Si0.25Ge0.75/GaAs on GaAs(001) by ML-HSE06 + spin-orbit coupling (remark: this method failed a lab check) -> valence band offset of Si0.25Ge0.75 with respect to GaAs 0.4 eV
B2CoGaO6 (space group P-1, #2) by ML-r2SCAN+U and HSE06 -> static εr 10
HfC3O8 (space group P1), O migration by the vacancy mechanism, charge: -2, path: the easiest by ML-r2SCAN on a learned potential's paths -> migration barrier Em 0.7 eV
Ag3O6Sr2Ta (space group C2/m, #12) by ML-DFT-HSE06 -> clamped-ion dielectric permittivity ε(∞) 4.1